# ML estimates for known or invented materials (not simulated directly)

We ran ML-r2SCAN+rVV10 on AgAl7F24 (P-1) and found that its predicted E_gap is 1.4 eV.

We ran ML-r2SCAN with HSE06 band edges on the Rh/AlGaN2 (000-1) metal-semiconductor junction (remark: this method failed a lab check) and found that its Schottky barrier Φn is 2.2 eV.

When the junction between InAs and ZnS0.625Se0.125Te0.25 on Hg0.3125Mg0.6875S(110) is calculated with ML-HSE06 + spin-orbit coupling (remark: this method failed a lab check), the valence band discontinuity ΔEv (positive if higher in InAs) is 1.0 eV.

We ran ML-r2SCAN+rVV10 with HSE06 band edges on CaSnO3 (001) [Pnma] contacted by Nb (100) [Im-3m] (remark: this method failed a lab check) and found that its Schottky barrier Φn is 0.2 eV.

We ran ML-DFT (r2SCAN) on the neutral V_{Sc} defect in Sc8Ge3Te8Mo2 (Imm2) (Sc-rich) and found that its formation energy E_f is 2.5 eV.

When ordered PtSe1.5S1.5 (Pm) is calculated with ML-hybrid DFT (HSE06), the high-frequency dielectric constant ε∞ is 12.

We ran ML-r2SCAN+rVV10 with HSE06 band edges on Co on Zn's site in HgZn4Te4Se (Imm2) (remark: further charges may be stable) and found that its acceptor level (1-/0) above Ev is 1.3 eV.

When InCuPt2Mg2La3 (Amm2) is calculated with ML-DFT (r2SCAN), the bare plasma frequency ωpl is 3.2 eV.

When the (0001) surface of CrSiSbO6 (P-31c) (from the bulk band edges) is calculated with ML-DFT (r2SCAN), the IP is 7.6 eV.

We ran ML-r2SCAN+rVV10 on the TaSe3 homobilayer (remark: this method failed a lab check) and found that its work of separation is 0.38 J/m2.

We ran ML-r2SCAN+rVV10 on a-(Al2O3)0.444(La2O3)0.265(ZrO2)0.188(SiO2)0.103 (remark: a learned potential made the glass) and found that its density is 4.5 g/cm^3.

When PaGdBa2S6 (Fm-3m) is calculated with ML-hybrid DFT (HSE06), the predicted E_gap is 2.8 eV.

We ran ML-RPBE on the AlMo2C(11-22) surface (P63/mmc) and found that its ΔE_O (RPBE) is -1.4 eV.

When a-Si0.92Ca0.08O0.49N0.95 is calculated with ML-r2SCAN+rVV10 (remark: a learned potential made the glass), the density is 2.9 g/cm^3.

We ran ML-DFT (r2SCAN) on Li-doped Pt at 600 K and found that its grain-boundary segregation free energy ΔG_seg is 0.0 eV.

We ran ML-r2SCAN+rVV10 on PaK3S3 (C2/m) and found that its bulk modulus K is 26 GPa.